| formula | space group | system | method | remark | result |
|---|---|---|---|---|---|
| Na8LaPd | Cmcm | (101) surface | ML-r2SCAN meta-GGA | - | surface energy 0.28 J/m2 |
| La3CuSnSe7 | P63 | Fe on Cu's site | ML-HSE06 hybrid DFT | further charges may be stable | transition level above valence band (+1/0) 1.55 eV |
| Y3GaMo3PtO17 | Cc | (101) surface, from the bulk band edges | ML-HSE06 hybrid DFT | - | ionization potential 7.61 eV |
| interface between Rh(001) and GaPO4(01−12) | - | - | ML-r2SCAN+rVV10 with HSE06 band edges | - | electron barrier 2.71 eV |
| Y3VB7 | Cmcm | - | ML-r2SCAN meta-GGA | - | shear modulus 149 GPa |
| Ca5Ag2O8 | #139 | - | ML-r2SCAN meta-GGA | - | static dielectric constant 13.6 |
| interface between CuAu(101) and SrO(001) | - | - | ML-r2SCAN+rVV10 | this method failed a lab check | work of separation 0.89 J/m² |
| Rb3TaOSe3 | P-1 | - | ML-r2SCAN+rVV10 | - | electron effective mass 1.78 m_e |
| Sr2In2O5(100) on top of CuGaSe2(101) | - | - | ML-r2SCAN+rVV10 with HSE06 band edges | - | valence offset (film less substrate) -0.69 eV |
| In0.375Ga0.625As0.3125P0.6875/Al0.5625Ga0.4375As0.0625Sb0.9375 interface, strained to In0.75Al0.25As (001) | - | - | ML-HSE06 + spin-orbit coupling | this method failed a lab check | hole barrier from the first layer into the second -0.47 eV |
| ZnFeCl4 | #63 | - | ML-r2SCAN+U+rVV10 | - | bulk modulus 24.6 GPa |
| GdHf3MgN5 | #1 | - | ML-r2SCAN meta-GGA | - | shear modulus 159 GPa |
| PbSnO3/KTaO3 interface, strained to SrSnO3 (001) | - | - | an ML model of a dielectric-dependent hybrid + spin-orbit coupling | this method failed a lab check | electron barrier from the first layer into the second 0.08 eV |
| Ca2NbWN5 | Cmc21 | (110) surface | ML-r2SCAN meta-GGA | - | surface energy 1.07 J/m2 |
| Ba3SrY2Sb2O12 | R3 | (01-15) surface, from the bulk band edges | ML-r2SCAN meta-GGA | - | ionization potential 5.95 eV |
| a-SiO2-SrO-Sc2O3-Al2O3 (molar ratio 54.8:26.2:11.3:7.7) | - | - | ML-r2SCAN meta-GGA | a learned potential made the glass | formation energy -3.21 eV/atom |
| Al3Ba deposited on Al2O3 | - | - | ML-r2SCAN meta-GGA | a learned potential made the glass | unrelaxed work of separation 1.37 J/m² |
| Co2Fe4O9 | #165 | - | ML-r2SCAN meta-GGA | - | static dielectric constant 19.2 |
| Cs3TeO4F | #215 | - | ML-r2SCAN and HSE06 | - | static dielectric constant 6.6 |
| SnCl3 | #5 | (011) surface plane | ML-r2SCAN meta-GGA | - | surface energy 0.03 J/m2 |
| Sc7C5 | C2/m | - | ML-r2SCAN meta-GGA | - | shear modulus 60 GPa |
| ZrB12 on Ge(001) | - | - | ML-r2SCAN with HSE06 band edges | this method failed a lab check | electron barrier 0.50 eV |
| Li5HgSbO6 | #67 | - | ML-HSE06 hybrid DFT | - | estimated band gap 3.07 eV |
| Ca3MgSnTe5 | #156 | - | ML-r2SCAN meta-GGA | without LO-TO splitting | highest zone-center phonon 249 cm-1 |